Estimates, from a fitted model

# ML-estimated ionization energy [electronvolts]; ML-estimated bulk modulus B [GPa]
InCl3 | 9.0 13
SnH$_5$CCl$_3$N$_2$ | 6.8 11
Br$_2$C$_4$K$_2$S$_4$Te | 6.1 12
CuFNaSe | 4.8 39
Zn$_{0.2}$Ga$_{0.8}$Sb$_{0.61}$O$_{0.39}$ | 4.9 58
CCuNO | 6.3 16
Zn$_{1.33}$Sn$_{0.67}$N$_2$ | 5.7 140
Zn$_{1.3}$Sn$_{0.7}$O$_2$ | 5.8 59
GeSe0.7Te0.3 | 5.0 37
P$_2$Rb$_2$Sn | 3.3 21
Cu$_{1.6}$Li$_{0.4}$SnS$_3$ (Cc, #9) | 5.5 61
NbO$_3$Pd | 5.8 110
AsK$_2$Rb (Fm$\bar{3}$m, #225) | 2.1 17
Sn$_{0.9966}$Te$_{0.2}$S$_{0.8}$ | 4.8 36
RbNaZr2F11 | 10.0 26
Mo$_{0.6}$Se$_{0.4}$O$_2$ | 8.2 43
SSeSn$_2$ | 4.9 37
BaCuNSe | 3.9 53
Hg$_{0.3}$Pb$_{0.7}$Br$_2$ | 7.3 21
CrF$_9$LiTl$_3$ | 6.7 34
ZrS$_{0.3}$Se$_{1.7}$ | 6.3 37
Zn0.83Ge1.17N2 | 6.8 180
NiPO3 | 7.6 90
AsF$_6$ISe$_7$ | 6.9 15